Estimated by a model fitted to DFT

Q: What does ML-predicted HSE give for a complex of a substitutional vanadium impurity at the Si site and a substitutional Ga impurity at the Si site in 4H-CSi (#186) (remark: shallow levels aren't counted)?
A: The acceptor ionization energy (0/-) is 1.57 eV.